Machine-learning estimates, not calculations

{"compound": "rutile SnO2", "space_group": "P42/mnm", "system": "Ta substituting for Sn paired with a Fe_i interstitial", "method": "ML-predicted HSE06", "defect-pair binding energy for Ta_Sn(+1) + Fe_i(0) → Ta_Sn–Fe_i(+1) [eV]": 0.17}